ML-DFT-r2SCAN predicts that the (010) surface of CsK2B6O10Cl (space group Cm) has an ionization potential of 6.1 eV. ML-DFT-r2SCAN gives the (10-12) surface of CaZnNiO3 (space group P-3m1) an ionization potential of 4.0 eV. ML-r2SCAN+rVV10 gives the (0001) surface of Tl2MgSe2 (space group R-3m) an ionization potential of 3.7 eV. ML-DFT-r2SCAN predicts that the (100) surface of Y2SnS5 (space group C2/m) has an ionization potential of 6.5 eV. ML-r2SCAN+rVV10 gives the (010) surface of B3AsTe2S (space group Cm) an ionization potential of 5.1 eV. ML-r2SCAN+rVV10 gives the (01-15) surface of MgGd2P2Br2 (space group R-3m) an ionization potential of 4.9 eV. ML-r2SCAN+rVV10 gives the (10-1) surface of Sc3Tl2Ag3Sn3S12 (space group P2_1/c) an ionization potential of 5.2 eV. ML-r2SCAN+rVV10 predicts that the (111) surface of YSi2N3 (space group C2/m) has an ionization potential of 4.2 eV. ML-DFT-r2SCAN predicts that the (111) surface of RaBr2 (space group Pbca) has an ionization potential of 6.6 eV. ML-r2SCAN+rVV10 predicts that the (0001) surface of KPa3O8 (space group P-3m1) has an ionization potential of 3.9 eV. ML-r2SCAN+U+rVV10 predicts that the (010) surface of Na3HfO4 (space group Pmn2_1) has an ionization potential of 4.8 eV. ML-DFT-r2SCAN predicts that the (110) surface of Ti(CN2)2 (space group Pbcn) has an ionization potential of 6.7 eV. ML-r2SCAN+rVV10 predicts that the (01-12) surface of CsLaCd2Se2S2 (space group R-3m) has an ionization potential of 5.0 eV. ML-r2SCAN+rVV10 gives the (100) surface of K2ZnCdF6 (space group P2_1/c) an ionization potential of 7.2 eV. ML-r2SCAN+rVV10 predicts that the (101) surface of Mn2AuInTe4 (space group I-42m) has an ionization potential of 5.3 eV. ML-DFT-r2SCAN predicts that the (20-1) surface of KEuW2O8 (space group C2/c) has an ionization potential of 6.6 eV.